ML-r2SCAN+D3 gives non-crystalline Ge14Se42Te44 (remark: a learned potential made the glass) an E_form of 0.00 eV atom⁻¹.
ML-r2SCAN meta-GGA predicts that amorphous Si45Ta28Y27 oxynitride with 15% N (remark: a learned potential made the glass) has an E_form of -2.86 eV atom⁻¹.
ML-r2SCAN meta-GGA predicts that non-crystalline 59.2SiO2-23.9Y2O3-16.9Al2O3 (mol%) (remark: a learned potential made the glass) has an E_form of -3.28 eV atom⁻¹.
ML-r2SCAN meta-GGA predicts that non-crystalline 78.4SiO2-17Al2O3-4.7TiO2 (mol%) (remark: a learned potential made the glass) has an E_form of -2.96 eV atom⁻¹.
ML-r2SCAN meta-GGA gives non-crystalline 72.7SiO2-21.2Y2O3-6.1TiO2 (mol%) (remark: a learned potential made the glass) an E_form of -3.23 eV atom⁻¹.
ML-r2SCAN meta-GGA predicts that amorphous Si49La38Mg13 oxide (remark: a learned potential made the glass) has an E_form of -3.28 eV atom⁻¹.
ML-r2SCAN meta-GGA gives non-crystalline 52.8Y2O3-20.8Al2O3-15.1La2O3-11.3SiO2 (mol%) (remark: a learned potential made the glass) an E_form of -3.47 eV atom⁻¹.
ML-r2SCAN meta-GGA predicts that non-crystalline Si0.5Al0.5O0.893N0.571 (remark: a learned potential made the glass) has an E_form of -2.22 eV atom⁻¹.
ML-r2SCAN meta-GGA predicts that non-crystalline 34.2Sc2O3-65.8SiO2 (mol%) (remark: a learned potential made the glass) has an E_form of -3.27 eV atom⁻¹.
ML-r2SCAN+D3 predicts that non-crystalline Ga11Te89 (remark: a learned potential made the glass) has an E_form of 0.02 eV atom⁻¹.
ML-r2SCAN+D3 gives amorphous Sb39Se61 (remark: a learned potential made the glass) an E_form of -0.18 eV atom⁻¹.
ML-r2SCAN meta-GGA gives amorphous Ge69Ta31 oxynitride with 40% N (remark: a learned potential made the glass) an E_form of -1.67 eV atom⁻¹.
ML-r2SCAN+D3 predicts that non-crystalline Ge38Se44Te18 (remark: a learned potential made the glass) has an E_form of -0.10 eV atom⁻¹.
ML-r2SCAN meta-GGA predicts that amorphous Ga78Al16Ta6 oxide (remark: a learned potential made the glass) has an E_form of -2.44 eV atom⁻¹.
ML-r2SCAN meta-GGA gives non-crystalline 45MgO-28SiO2-27SrO (mol%) (remark: a learned potential made the glass) an E_form of -3.04 eV atom⁻¹.
ML-r2SCAN meta-GGA predicts that non-crystalline 64.1SiO2-28.2Al2O3-7.7TiO2 (mol%) (remark: a learned potential made the glass) has an E_form of -3.00 eV atom⁻¹.